Properties predicted by machine learning for materials that may not exist:

Rb3ZnSbSe in R3m, #160 by ML-r2SCAN -> E_f -0.8 eV atom⁻¹
Be6Te5S in C2/m by ML-HSE06 -> E_f -0.5 eV atom⁻¹
Ni5SbS3 in P-1, #2 by ML-r2SCAN -> E_f -0.3 eV atom⁻¹
Pb2CuF12 in P1, #1 by ML-r²SCAN+U -> E_f -1.7 eV atom⁻¹
KPt4Sn2 in I-4c2, #120 by ML-r2SCAN -> E_f -0.4 eV atom⁻¹
Ba2Ni2I in R-3m, #166 by ML-vdW-DF-cx -> E_f -0.6 eV atom⁻¹
Ir2S3O in P4, #75 by ML-optB86b-vdW -> E_f -0.5 eV atom⁻¹
RbNa2GdI6 in C2, #5 by ML-r²SCAN+rVV10 -> E_f -1.6 eV atom⁻¹